A fitted model's guesses.

Within ML-r²SCAN with HSE06's shift, amorphous Ge29Te41S30 (remark: a learned potential made the glass; this method failed a lab check) is found to have an estimated optical band gap Eg from the Tauc plot of 0.82 eV.
Within ML-r²SCAN+U, orthorhombic Na2Cr2B4H3O12 (space group Pnma, #62) is found to have a shear elastic modulus of 53 GPa.
Within ML-r2SCAN meta-GGA, Sr3Rh4Sb4 (space group Immm) is found to have a shear elastic modulus of 31.2 GPa.
The (001) surface of Ti3Mn2CuRh2 (space group I4/mmm) was studied in ML-r2SCAN meta-GGA, where its surface energy σ equals 2.04 J m-2.
Within ML-HSE06 hybrid DFT, tetragonal Al2WN4 (space group I-4, #82) is found to have an estimated energy gap of 3.23 eV.
Within ML-HSE06 hybrid DFT, Tutton salt K2Mg(SeO4)2·6H2O is found to have an estimated energy gap of 6.21 eV.
Within ML-r²SCAN on a learned potential's paths, O migration by the vacancy mechanism in Ca2MgMoO6 (space group P21/c) (charge: -2, path: the easiest) is found to have an Em of 1.12 eV.
Li3Cu3Hg2O (space group C2/m) was studied in ML-r2SCAN meta-GGA, where its bulk modulus equals 64 GPa.
triclinic KLa8AlTi3Ta8O40 (space group P-1, #2) (300 K) was studied in ML-r²SCAN+U, where its κL (isotopically pure) equals 2.89 W/(m K).
Within ML-r2SCAN meta-GGA, U2SbS (space group R-3m) is found to have a room-temperature resistivity of 57 μΩ·cm.
KAlS2O8 (space group P4/ncc) was studied in ML-r2SCAN meta-GGA (remark: without LO-TO splitting), where its maximum zone-center phonon frequency (no LO-TO splitting) equals 1296 cm^-1.
Within ML-r²SCAN with HSE06 band edges, the point defect Mg_Sc in monoclinic Sc2ZnTcO6 (space group P2_1/c, #14) (remark: further charges may be stable) is found to have an acceptor ionization energy (0/-1) of 0.66 eV.
the TaSe2–monolayer MoTe2 interface was studied in ML-r²SCAN+rVV10, where its energy per unit area to separate the interface into unrelaxed slabs equals 0.34 J m-2.
the orthorhombic BaH2(100)/cubic GaSb(110) heterointerface, lattice match 2 was studied in ML-r²SCAN+rVV10 with HSE06 band edges, where its valence band offset ΔEv (positive if lower in GaSb) equals -2.20 eV.
AgHg2BTe4 (space group P1) was studied in ML-r²SCAN+rVV10 (remark: without LO-TO splitting), where its maximum zone-center phonon frequency (no LO-TO splitting) equals 543 cm^-1.
Within ML-r2SCAN meta-GGA, Pt3Si deposited on 6H-SiC(000-1) is found to have an interfacial energy of 0.42 J m-2.